Surrogate-model predictions

estimated r2SCAN+rVV10 gives Fd-3m Bi2Ru2O7(100) on Fm-3m KI(100) (remark: this method failed a lab check: work of separation) a work of interfacial separation of 0.6 J/m2.
estimated r2SCAN+rVV10 predicts that the SmRh(110) (Pm3̄m)/SiGe(110) (F4̄3m) interface (remark: this method failed a lab check: work of separation) has a work of interfacial separation of 2.6 J/m2.
estimated r2SCAN+rVV10 predicts that the VB(010) (Cmcm)/SiO₂(100) (P4₁2₁2) interface (remark: this method failed a lab check: work of separation) has a work of interfacial separation of 3.1 J/m2.
estimated r2SCAN+rVV10 gives CoAl(110)/Ta₂Si(101) (remark: this method has passed no lab check, and failed one on pairs that react) a work of separation (WoS) of 3.9 J/m2.
estimated r2SCAN+rVV10 gives the Ti₂N(110) (P4₂/mnm)/4H SiC(101̄0) interface (remark: this method failed a lab check: work of separation) a work of interfacial separation of 4.4 J/m2.
estimated r2SCAN+rVV10 gives P-3m1 PtSe2(0001) on Pmn21 Cu2HgSiS4(010) (remark: this method failed a lab check: work of separation) a work of interfacial separation of 0.4 J/m2.
estimated r2SCAN+rVV10 gives the Nb₃Te(100) (Pm3̄n)/BiVO₄(010) (Pbcn) interface (remark: this method failed a lab check: work of separation) a work of interfacial separation of 2.5 J/m2.
estimated r2SCAN+rVV10 gives the Co₂MnSi(111) (Fm3̄m)/PtAl(111) (P2₁3) interface a work of interfacial separation of 4.5 J/m2.
estimated r2SCAN+rVV10 gives the SrCaSi(001) (Pnma)/K₂PdCl₄(100) (P4/mmm) interface a work of interfacial separation of 1.1 J/m2.
estimated r2SCAN+rVV10 predicts that the Ta₂C(0001) (P3̄m1)/TbMg(110) (Pm3̄m) interface has a work of interfacial separation of 2.9 J/m2.
estimated r2SCAN+rVV10 predicts that Pm-3m SrHg(110) on Pm-3m VTc(110) has a work of interfacial separation of 2.3 J/m2.
estimated r2SCAN+rVV10 gives the CoSn₂(110) (I4/mcm)/Ti₅Al₂C₃(0001) (R3̄m) interface a work of interfacial separation of 3.5 J/m2.
estimated r2SCAN+rVV10 predicts that Pnma TiSi(001) on P4/mmm TiAl(001) has a work of interfacial separation of 3.8 J/m2.
estimated r2SCAN+rVV10 gives the BaAg₅(101̄0) (P6/mmm)/La₂O₃(0001) (P3̄m1) interface (remark: this method failed a lab check: work of separation) a work of interfacial separation of 0.8 J/m2.
estimated r2SCAN+rVV10 gives the CsHgF₃(100) (Pm3̄m)/Ca₄Al₆O₁₃(100) (I4̄3m) interface a work of interfacial separation of 1.8 J/m2.
estimated r2SCAN+rVV10 predicts that the Ni₃S₂(101̄1) (R32)/ScSe(100) (Fm3̄m) interface has a work of interfacial separation of 1.6 J/m2.